{"compound": "amorphous Hf0.75Y0.25O0.768N0.738", "method": "ML-r²SCAN+rVV10", "remark": "a learned potential made the glass", "E_form [eV atom⁻¹]": -2.75}
{"compound": "cubic AlP(110) with a cubic Rh(100) overlayer", "method": "ML-r²SCAN+rVV10", "remark": "this method failed a lab check", "work of separation [J/m²]": 3.69}
{"compound": "C12H8Ca2O6", "space_group": "P21/c, No. 14", "system": "V_O, in the growth regime where the defect forms most readily", "method": "ML-r²SCAN with HSE06 band edges", "remark": "further charges may be stable", "formation energy (EF = Eg/2) [eV]": 2.16}
{"compound": "Sr4VMoO8", "space_group": "C2/m, No. 12", "method": "ML-r2SCAN meta-GGA", "high-frequency dielectric constant ε∞ (r2SCAN)": 6.38}
{"compound": "Mg2Cu(HSeO3)2(SeO3)2", "space_group": "P-1", "method": "ML-r²SCAN and HSE06", "total (electronic + ionic) dielectric constant": 6.26}
{"compound": "CsTa3O6(SeO3)2", "space_group": "P-3m1", "system": "Ti on Ta's site, in the growth that favours it most", "method": "ML-r²SCAN with HSE06 band edges", "remark": "further charges may be stable", "formation energy (EF = Eg/2) [eV]": 0.40}
{"compound": "Ba3SrAl8O16", "space_group": "R-3m, No. 166", "method": "ML-r2SCAN meta-GGA", "isotropic average of the lattice thermal conductivity tensor at 300 K without isotopic disorder (phonon Boltzmann equation, r2SCAN meta-GGA) [W/(m K)]": 2.02}
{"compound": "AgZn2AlSe4", "space_group": "I-42m, No. 121", "system": "V_Se×, Se-rich", "method": "ML-r2SCAN meta-GGA", "formation energy [eV]": 3.12}
{"compound": "TbPdSn", "space_group": "P63/mmc, No. 194", "method": "ML-r2SCAN meta-GGA", "bare plasma frequency ωpl [eV]": 4.68}
{"compound": "ScCuTiIn", "space_group": "F-43m, No. 216", "method": "ML-r2SCAN meta-GGA", "bulk elastic modulus [GPa]": 97}
{"compound": "CoV2Mg4(110) surface", "space_group": "C2/m, No. 12", "method": "ML-r2SCAN meta-GGA", "WF [eV]": 3.56}
{"compound": "Cu(111) coating on CdF2(110) (fluorite structure)", "method": "ML-r²SCAN+rVV10 with HSE06 band edges", "Schottky barrier Φn [eV]": 0.92}